Task: estimate the ML-r2SCAN meta-GGA result for SbNO4 [P2_1/c].
Answer: ε_s 21.3

Task: estimate the ML-r2SCAN meta-GGA result for K2RbPa3N6 [P2].
Answer: ε_s 23.3

Q: What does ML-r2SCAN+U, with HSE06's ε∞ give for gadolinium tantalate [I4_1/amd]?
A: The ε_s is 11.2.

Q: What does ML-HSE06 hybrid DFT give for LuBO3 [R-3c]?
A: The ε_s is 11.1.

Q: What does ML-r2SCAN+U, with HSE06's ε∞ give for LaBiO3 [Pnma]?
A: The ε_s is 27.4.

Task: estimate the ML-r2SCAN+U and HSE06 result for Mg3VFe13Co3O28 [P-1].
Answer: ε_s 15.2

Q: What does ML-r2SCAN meta-GGA give for Sr(SCN)2 [C2/c]?
A: The ε_s is 6.42.

Q: What does ML-r2SCAN+U and HSE06 give for cubic perovskite thallium magnesium fluoride?
A: The ε_s is 21.7.

Task: estimate the ML-r2SCAN meta-GGA result for La2O(CN2)2 [C2/c].
Answer: ε_s 14.5

Task: estimate the ML-r2SCAN meta-GGA result for Y3OAsS2 [C2/m].
Answer: ε_s 16.9

Task: estimate the ML-r2SCAN meta-GGA result for Eu5O4(SeO3)2Cl3 [C2/m].
Answer: ε_s 16.0

Q: What does ML-r2SCAN and r2SCAN+rVV10 give for CsYS2 [P2_1/m]?
A: The ε_s is 11.2.

Task: estimate the ML-r2SCAN meta-GGA result for Na6BeO4 [P6_3mc].
Answer: ε_s 7.3

Task: estimate the ML-r2SCAN+U and HSE06 result for Mg13Ni4VO18 [P4/nmm].
Answer: ε_s 9.7

Task: estimate the ML-r2SCAN meta-GGA result for WTeO6 [Imma].
Answer: ε_s 30.9

Task: estimate the ML-PBE0 result for zinc diselenite [Pbcn].
Answer: ε_s 10.4

Q: What does ML-PBE0 give for RaSrSnO3(CN2) [R3c]?
A: The ε_s is 11.1.

Q: What does ML-r2SCAN meta-GGA give for KNa2RhH6 [P-3m1]?
A: The ε_s is 6.8.

Task: estimate the ML-r2SCAN meta-GGA result for VSi17N24 [Pm].
Answer: ε_s 9.0

Task: estimate the ML-r2SCAN meta-GGA result for Ba2ZnZrS5 [Cmc21].
Answer: ε_s 24.9

Task: estimate the ML-r2SCANh result for Sr2BeSn3As6 [P-1].
Answer: ε_s 17.4

Q: What does ML-r2SCAN meta-GGA give for ScZrTaO6 [P4_2nm]?
A: The ε_s is 33.9.

Task: estimate the ML-r2SCAN meta-GGA result for Cs2SiH6 [Fm-3m].
Answer: ε_s 6.08

Q: What does ML-r2SCAN and HSE06 give for Ba2SrCaBeO5 [I-4]?
A: The ε_s is 20.3.

Task: estimate the ML-r2SCAN meta-GGA result for LuCrMo2O8 [P2/c].
Answer: ε_s 21.5

Task: estimate the ML-r2SCAN meta-GGA result for ZnGaSbS4 [I-4].
Answer: ε_s 16.7

Task: estimate the ML-r2SCAN+U and HSE06 result for Mn3SnBi2O12 [P2_1].
Answer: ε_s 22.4

Q: What does ML-r2SCAN+U, with HSE06's ε∞ give for PaUO6 [R-3]?
A: The ε_s is 20.9.

Q: What does ML-r2SCAN and PBEsol+U give for MgMn2P2 [P-3m1]?
A: The ε_s is 23.1.

Task: estimate the ML-r2SCAN and HSE06 result for ZrCu2Si3O9 [P-1].
Answer: ε_s 7.6

Q: What does ML-r2SCAN meta-GGA give for Ba6Na2GdBi3O18 [I4_1md]?
A: The ε_s is 21.9.

Task: estimate the ML-r2SCANh result for MgMn2Cu6Si3Se12 [Pmn21].
Answer: ε_s 8.9